Surrogate-model predictions

estimated HSE06 predicts that interstitial vanadium diffusion in zincblende indium phosphide (No. 216) (q = +3) has a migration barrier of 1.46 eV. ML-predicted HSE06 predicts that a complex of the Ga vacancy and substitutional Y on the Ga site at nearest-neighbour separation in β-Ga2O3 has a E_B (neutral) of 0.61 eV. ML-predicted HSE06 predicts that antimony substituting for carbon next to a Ti_C substitution in C (Fd-3m) has a binding energy (positive if they attract) (Sb_C(+1) + Ti_C(0) → Sb_C–Ti_C(+1)) of -0.84 eV. estimated HSE06 predicts that the P_Se-Te_Se pair in 2H-WSe2 (P63/mmc) has a pair binding energy (P_Se(0) + Te_Se(0) → P_Se–Te_Se(0)) of 0.05 eV. ML-estimated HSE06 gives the nearest-neighbour pair of Na occupying one La site and Ca on the La sublattice in rhombohedral LaAlO3 (remark: shallow levels aren't counted) a (-2/-3) level measured from the valence band maximum of 0.81 eV. ML-HSE06 gives the nearest-neighbour configuration of Sc occupying one Si site and Y on the Si sublattice in 4H-SiC a binding energy of the complex formed via Sc_Si(0) + Y_Si(+1) → Sc_Si–Y_Si(+1) of 0.15 eV. ML-estimated HSE06 predicts that Mo in place of one Ca atom paired with P in place of one F atom in fluorite CaF2 (remark: shallow levels aren't counted) has a charge transition level (-2/-3) below the conduction band minimum of 0.19 eV. ML-estimated HSE06 gives a nearest-neighbor pair of Ti in place of one Mo atom and a Ni atom occupying a Mo site in 2H-MoS2 (P63/mmc) (remark: shallow levels aren't counted) a thermodynamic charge transition level (-1/-2) from the valence band of 0.7 eV. surrogate HSE06 gives the Lu_B-V_B complex in bulk hexagonal BN (remark: shallow levels aren't counted) a -2/-3 charge-state transition energy above the VBM of 5.07 eV. estimated HSE06 gives the Zr-on-Si substitution with the Be-on-Si substitution as its nearest neighbour in zircon, ZrSiO4 a binding energy (positive if they attract) (Be_Si(-2) + Zr_Si(0) → Be_Si–Zr_Si(-2)) of 0.19 eV. estimated HSE06 predicts that the +1 state of the interstitial As atom in GeO2 (P42/mnm) (rutile) has an energy barrier for diffusion (excluding formation) of 0.79 eV. ML-estimated HSE06 predicts that the Au-on-Ge substitution in the first coordination shell of the Li interstitial in diamond-cubic Ge (remark: shallow levels aren't counted) has a 0/-1 level, VBM-referenced of 0.39 eV. ML-predicted HSE06 predicts that a nearest-neighbor pair of a missing hafnium atom and a hafnium vacancy in hafnon, HfSiO4 (remark: shallow levels aren't counted) has a transition level below conduction band (-2/-4) of 4.88 eV. ML-estimated HSE06 predicts that a complex of Ge on the Ga site and P on the Ga site in zinc-blende GaAs (F-43m) has a binding energy (positive if they attract) (Ge_Ga(+1) + P_Ga(+1) → Ge_Ga–P_Ga(+2)) of -0.25 eV. ML-predicted HSE06 predicts that a complex of the Ge interstitial and N on the Ge sublattice at nearest-neighbour separation in SiGe, ordered as zinc blende (the real alloy is random) has a complex binding energy for total charge -1 of 2.15 eV. ML-HSE06 gives Na on the Hf site next to Sc substituting for Hf in Hf0.5Zr0.5O2 in hafnia's polar orthorhombic form, with Hf and Zr in alternate (001) planes a binding energy (positive if they attract) (between neutral defects) of 0.85 eV. ML-r2SCAN gives interstitial iron diffusion in TiO2 (P42/mnm) (rutile, charge +2) a diffusion barrier of 0.95 eV. surrogate HSE06 predicts that the Hf_La-Ni_i pair in hexagonal La2O3 has an energy gain upon Hf_La(+1) + Ni_i(+2) → Hf_La–Ni_i(+3) of 0.29 eV. estimated HSE06 predicts that the 1NN complex of the Zr_Sn substitutional defect with the In_Sn substitutional defect in rutile SnO2 (remark: shallow levels aren't counted) has a +1/0 thermodynamic level (from VBM) of 0.24 eV. ML-r2SCAN gives the Nb_B-V_B pair in the -1 charge state in zinc-blende BAs a migration enthalpy of 3.81 eV. ML-HSE06 gives substitutional B on the Si sublattice next to a Si vacancy in alpha-quartz SiO2 (P3221) a charge-conserving binding energy for B_Si(+1) + v_Si(0) → B_Si–v_Si(+1) of 2.02 eV. surrogate r2SCAN gives Ba migration by the vacancy mechanism in TaN (P-6m2) (WC-type, on Ta's site, paired with a vacancy of Ta) a kinetic barrier to long-range diffusion of 4.14 eV. ML-HSE06 predicts that F substituting for N next to a Ga_N substitution in Si2N2O (Cmc21) (remark: shallow levels aren't counted) has a +3/+2 level relative to the VBM of 0.59 eV. estimated HSE06 gives the Na interstitial and the Mg-on-Sc substitution on neighbouring sites in cubic Sc2O3 a complex binding energy for total charge 0 of 0.59 eV.